Machine-learning estimates, not calculations

estimated HSE06 gives the first-neighbour pair formed by Sr occupying one Si site and an extra K atom between lattice sites in α-quartz SiO2 a binding energy of the complex formed via Sr_Si(0) + K_i(+1) → Sr_Si–K_i(+1) of 1.51 eV.